Estimates for ideal, clean interfaces

I4/mmm ZrAl3(101) on I4/mmm WSi2(001) by estimated r2SCAN+rVV10 => work of separation per unit area 3.19 J/m²